Q: What does ML-r²SCAN+rVV10 give for a Ga(010)/ZrO2-ended cubic perovskite-structured BaZrO3(001) stack (remark: this method failed a lab check)?
A: The work of separation is 0.93 J/m^2.

Q: What does ML-HSE06 + SOC give for the GaAs/Ga0.3125In0.6875P heterojunction grown on GaAs(110) (remark: this method failed a lab check)?
A: The conduction-band offset (In0.6875Ga0.3125P minus GaAs) is 0.03 eV.

Q: What does ML-r2SCAN give for ZnGaAl [P3m1]?
A: The ΔEf is 0.09 eV per atom.

Q: What does ML-r2SCAN give for Hf0.52La0.29Al0.19O1.258N0.334 glass (remark: a learned potential made the glass)?
A: The static k value is 20.6.

Task: estimate the ML-r²SCAN+U result for FeAlRh2O6 [Pmma].
Answer: conduction-band effective mass 7.6 m₀

Q: What does ML-r²SCAN+rVV10 give for CdZnInOF5 [Pc]?
A: The incompressibility is 103 GPa.

Task: estimate the ML-HSE06 result for Y3Sc3O8F2 [C2/m].
Answer: predicted band gap 5.53 eV

Task: estimate the ML-HSE06 + SOC result for In0.125Ga0.875As0.9375Sb0.0625/MgS on GaAs(110) (remark: this method failed a lab check).
Answer: valence-band offset (In0.125Ga0.875As0.9375Sb0.0625 minus MgS) 2.54 eV

Task: estimate the ML-r²SCAN+rVV10 result for hexagonal La(0001) with a trigonal MgO2H2(0001) overlayer (remark: this method failed a lab check).
Answer: work of separation 0.77 J/m^2

Task: estimate the ML-PBEsol+U result for lanthanum orthotellurate [P21] (remark: without LO-TO splitting).
Answer: highest Γ-point phonon frequency 715 cm⁻¹

Task: estimate the ML-HSE06 result for CsMgTlF6 [Imma].
Answer: predicted band gap 4.92 eV

Task: estimate the ML-r2SCAN result for crystalline NbTa on amorphous ZrO2 (remark: a learned potential made the glass).
Answer: unrelaxed Wad 3.52 J/m^2

Q: What does ML-r²SCAN+rVV10 give for a Bi(0001)/Mo-ended A15-structured Mo3Si(001) stack (remark: this method failed a lab check)?
A: The work of separation is 1.71 J/m^2.

Q: What does ML-r2SCAN give for 52.4Y2O3–28.2Al2O3–13.6La2O3–5.8SiO2 glass (mol%) (remark: a learned potential made the glass)?
A: The formation energy is -3.47 eV per atom.

Task: estimate the ML-r2SCAN result for W9Os [R-3m].
Answer: incompressibility 329 GPa

Q: What does ML-HSE06 give for YScSbO6 [Pna21]?
A: The predicted band gap is 0.15 eV.

Task: estimate the ML-r²SCAN with hybrid band edges result for the a-Ga0.6N0.4O1.9/InGaSb2 interface (remark: a learned potential made the glass; this method failed a lab check).
Answer: electron barrier height 2.20 eV

Task: estimate the ML-HSE06 + SOC result for the In0.5625Ga0.4375As0.625P0.375/Mg0.5625Cd0.4375S heterojunction grown on GaAs(001) (remark: this method failed a lab check).
Answer: valence-band offset (In0.5625Ga0.4375As0.625P0.375 minus Cd0.4375Mg0.5625S) 1.92 eV

Task: estimate the ML-r²SCAN+rVV10 result for bilayer Mg2Ti2Se5 (remark: this method failed a lab check).
Answer: work of separation 0.323 J/m^2

Task: estimate the ML-r2SCAN result for the (Ta_Nb + Nb_Ta) defect complex in TaNbB [Cmcm] (charge: 0).
Answer: E_f (close antisite pair) 0.08 eV

Q: What does ML-r2SCAN give for the (Al_Si + Si_Al) defect complex in La6Ti3Al4Si5 [Immm] (charge: 0)?
A: The E_f (close antisite pair) is 0.30 eV.

Task: estimate the ML-HSE06 result for the Si12H6Cl2Cu2NiN8(001) surface [C2/c] (from the bulk band edges).
Answer: ionization potential (IP) 5.86 eV

Task: estimate the ML-HSE06 result for the AgYP2Se6(0001) surface [P-31c] (from the bulk band edges).
Answer: ionization potential (IP) 6.28 eV

Q: What does ML-HSE06+D3 give for mercury(I) chloride [P63/mmc]?
A: The predicted band gap is 2.78 eV.